# Neural-network predictions (not calculations)

ML-r2SCAN with hybrid band edges run on amorphous Si0.9Ta0.1O1.25N0.53 on GaN (remark: a learned potential made the glass; this method failed a lab check) finished: conduction band offset (CBO, Si0.9Ta0.1O1.25N0.53 minus GaN) = 2.68 eV
ML-r2SCAN with hybrid band edges run on a-Ti2Y2O7 on top of Ge (remark: a learned potential made the glass; this method failed a lab check) finished: conduction band offset (CBO, Ti2Y2O7 minus Ge) = 1.87 eV
ML-r2SCAN with hybrid band edges run on a-P0.5Ti0.5O1.37N0.59 on top of 4H-SiC (remark: a learned potential made the glass; this method failed a lab check) finished: conduction band offset (CBO, P0.5Ti0.5O1.37N0.59 minus 4H-SiC) = 0.42 eV
ML-r2SCAN with hybrid band edges run on amorphous Hf0.9Al0.1O1.95 on InGaAs2 (remark: a learned potential made the glass; this method failed a lab check) finished: conduction band offset (CBO, Hf0.9Al0.1O1.95 minus InGaAs2) = 2.93 eV
ML-r2SCAN with hybrid band edges run on amorphous Hf0.6Sc0.4O1.8 on GaN (remark: a learned potential made the glass; this method failed a lab check) finished: conduction band offset (CBO, Hf0.6Sc0.4O1.8 minus GaN) = 1.82 eV
ML-r2SCAN with hybrid band edges run on amorphous Nb0.6Ti0.4O2.3 on 4H-SiC (remark: a learned potential made the glass; this method failed a lab check) finished: conduction band offset (CBO, Nb0.6Ti0.4O2.3 minus 4H-SiC) = -0.24 eV
ML-r2SCAN with hybrid band edges run on a-Ga0.6Zr0.4O1.7 on top of Si3Ge (remark: a learned potential made the glass; this method failed a lab check) finished: conduction band offset (CBO, Ga0.6Zr0.4O1.7 minus Si3Ge) = 0.70 eV
ML-r2SCAN with hybrid band edges run on amorphous Ti0.6Ca0.4O1.16N0.29 on monolayer MoS2 (remark: a learned potential made the glass; this method failed a lab check) finished: conduction band offset (CBO, Ti0.6Ca0.4O1.16N0.29 minus MoS2) = 2.01 eV
ML-r2SCAN with hybrid band edges run on a-Y0.9Hf0.1O1.33N0.15 on top of Ge (remark: a learned potential made the glass; this method failed a lab check) finished: conduction band offset (CBO, Y0.9Hf0.1O1.33N0.15 minus Ge) = 2.24 eV
ML-r2SCAN with hybrid band edges run on a-AlScPo3 on top of In2AsP (remark: a learned potential made the glass; this method failed a lab check) finished: conduction band offset (CBO, AlScPo3 minus In2AsP) = 1.91 eV
ML-r2SCAN with hybrid band edges run on a-Tm0.7Sc0.3O1.29N0.14 on top of GaN (remark: a learned potential made the glass; this method failed a lab check; 4f levels left out) finished: conduction band offset (CBO, Tm0.7Sc0.3O1.29N0.14 minus GaN) = 1.44 eV
ML-r2SCAN with hybrid band edges run on a-Ho2O3 on top of MoS2 monolayer (remark: a learned potential made the glass; this method failed a lab check; 4f levels left out) finished: conduction band offset (CBO, Ho2O3 minus MoS2) = 3.27 eV